Machine-learning estimates, not calculations

When Si on the Ge site next to a Be interstitial in quartz-type GeO2 is calculated with ML-HSE06, the binding energy with the Fermi level at mid-gap is 0.07 eV. When Ti substituting for Hf adjacent to Cd at a site normally held by Hf in HfO2 (space group Pca21) is calculated with surrogate HSE06, the complex binding energy for total charge -1 is 0.28 eV.